# A fitted model's guesses for real and hypothetical materials (not calculations)

With ML-r2SCAN+rVV10, we obtain for LiCaP (Pm) a formation energy of -1.18 eV per atom.
With ML-r2SCAN with hybrid band edges, we obtain for amorphous Y0.9Hf0.1O1.55 on InGaAs2 (remark: a learned potential made the glass; this method failed a lab check) an electron barrier of 2.60 eV.
With an ML model of a dielectric-dependent hybrid+SOC, we obtain for the Y0.5Bi0.5ScO3/K0.5Na0.5NbO3 heterojunction on a (001) SrTiO3 substrate (remark: this method failed a lab check) a hole barrier from the first layer into the second of 1.03 eV.
Calculations on a (001)-oriented Al4AgRhY2 surface (Amm2, no. 38) with ML-DFT (r2SCAN) yield a surface energy of 1.44 J/m².